Values estimated by a neural network for real and hypothetical materials

compound & space group & case & theory & remark & result \\
\hline
cubic HfNiSn & F$\bar{4}$3m & - & ML-r2SCAN & - & mean lattice thermal conductivity with one isotope of each element at 300 K by the Boltzmann equation in r2SCAN 20 W/(m K) \\
interface between Ni$_{2}$Ga$_{3}$ and CdZnTe$_{2}$ (001) & - & - & ML-r2SCAN & - & interface energy 1.1 J/m² \\
monoclinic C$_{6}$H$_{16}$N$_{4}$O$_{6}$ & P2$_{1}$/c & - & ML-r2SCAN and r2SCAN+rVV10 & - & static dielectric constant 4.1 \\
In (101) on top of rutile-structured GeO$_{2}$ (110) & - & - & ML-r2SCAN+rVV10 with HSE06 band edges & - & electron barrier 0.4 eV \\
Hf2TeO6 & P21 & - & ML-HSE06 & - & electronic permittivity 4.4 \\
monoclinic MnO$_{3}$I & P2/c & - & ML-r2SCAN and r2SCAN+rVV10 & - & static dielectric constant 13 \\
cubic LiScNiSn & F$\bar{4}$3m & V$_{Ni}$ defect & ML-HSE06 & further charges may be stable & transition level above valence band (0/-1) 0.1 eV \\
triclinic K$_{15}$CuSi$_{16}$O$_{16}$N$_{16}$ & P1 & - & ML-r2SCAN & without LO-TO splitting & highest zone-center phonon frequency 1150 cm⁻¹ \\
triclinic Nb$_{4}$Rh$_{5}$Ir & P$\bar{1}$ & - & ML-r2SCAN & - & estimated band gap 0.0 eV \\
triclinic Lu$_{4}$B$_{3}$C$_{4}$ & P$\bar{1}$ & (011)-oriented surface & ML-r2SCAN & - & surface energy 1.7 J/m² \\
monoclinic Cs$_{2}$SrCdBr$_{6}$ & P2$_{1}$/c & (010)-oriented surface & ML-r2SCAN+rVV10 & - & ionization potential 6.8 eV \\
trigonal Sc$_{2}$AlGaAs$_{2}$P$_{2}$ & P$\bar{3}$ & - & ML-r2SCAN & - & bulk modulus 83 GPa \\